Surrogate-model predictions

Within ML-predicted r2SCAN+rVV10, a Mo(110)/MnP-type PtSi(210) stack (remark: this method has passed no lab check, and failed one on pairs that react) is found to have a work of separation of 3.61 J/m².